| formula | symmetry | method | imaginary part of the interband dielectric function at 3 eV |
|---|---|---|---|
| Y<sub>4</sub>Al<sub>5</sub>Si<sub>2</sub> | P2/m, #10 | ML-r²SCAN | 15 |
| Sc<sub>4</sub>Mn<sub>8</sub>Ge<sub>3</sub>As<sub>3</sub>C<sub>5</sub> | R3, #146 | ML-r²SCAN | 14 |
| LaNiYGe2 | I-4m2 | ML-r²SCAN | 12 |
| Y<sub>5</sub>Cu<sub>4</sub>Au | P4/mmm, #123 | ML-r²SCAN | 6.5 |
| LaCaPd<sub>5</sub>As<sub>2</sub> | P4/mmm, #123 | ML-r²SCAN | 10 |
| Ge<sub>2</sub>PdAl | I4/mmm, #139 | ML-r²SCAN | 15 |
| Zr<sub>4</sub>AuReN<sub>2</sub> | P-6m2, #187 | ML-r²SCAN | 14 |
| Ni<sub>3</sub>Ga<sub>2</sub>B | Pmm2, #25 | ML-r²SCAN | 11 |
| Rb<sub>3</sub>GaP | Pm-3m, #221 | ML-r²SCAN | 4.5 |
| Al14InGaNi10 | P-4 | ML-r²SCAN | 17 |
| Ca<sub>6</sub>Pt<sub>5</sub> | R-3c, #167 | ML-r²SCAN | 7.0 |
| Zr<sub>2</sub>NbN<sub>6</sub> | P6/mmm, #191 | ML-r²SCAN | 6.9 |
| BPtAuAl | P4mm, #99 | ML-r²SCAN | 12 |
| TiPd<sub>2</sub>Ni | Pmmn, #59 | ML-r²SCAN | 24 |
| LaTaSn | P4/nmm, #129 | ML-r²SCAN | 14 |
| MoMn<sub>4</sub>Ga<sub>3</sub> | P4/mmm, #123 | ML-r²SCAN | 18 |
| Zr<sub>2</sub>FeAlC | P4/mmm, #123 | ML-r²SCAN | 16 |
| Lu2Rh6SiB | R-3m | ML-r²SCAN | 13 |
| ZrRu<sub>9</sub>Al<sub>2</sub> | P4/mmm, #123 | ML-r²SCAN | 21 |
| Zr<sub>6</sub>MnSi<sub>2</sub> | R32, #155 | ML-r²SCAN | 15 |
| Sc<sub>6</sub>Rh<sub>5</sub>Au | Cmmm, #65 | ML-r²SCAN | 7.1 |
| RhPtGe | Pnma, #62 | ML-r²SCAN | 14 |
| IrZrHf₂O | P4/mmm, No. 123 | ML-r²SCAN | 12 |
| Ti<sub>3</sub>Y<sub>3</sub>Ge<sub>4</sub> | Amm2, #38 | ML-r²SCAN | 13 |
| Ti<sub>7</sub>Ag<sub>3</sub>BSe<sub>7</sub>S<sub>11</sub> | P3m1, #156 | ML-r²SCAN+rVV10 | 7.1 |
| Ba<sub>3</sub>O<sub>3</sub>Zn | Cmcm, #63 | ML-r²SCAN | 1.1 |
| SrPt<sub>2</sub>Ge | Pnma, #62 | ML-r²SCAN | 11 |
| Mg8ZnSn4 | Pm-3m | ML-r²SCAN | 26 |
| Sr<sub>2</sub>Pd<sub>3</sub>Zn<sub>2</sub> | C2/m, #12 | ML-r²SCAN | 8 |
| DyMgV<sub>5</sub>InPd<sub>3</sub> | P-42<sub>1</sub>m, #113 | ML-r²SCAN | 16 |
| Ba<sub>2</sub>Pd<sub>3</sub>In<sub>4</sub>Mg | P-4m2, #115 | ML-r²SCAN | 6.5 |
| HfFeRhPt | Pmmm, #47 | ML-r²SCAN | 23 |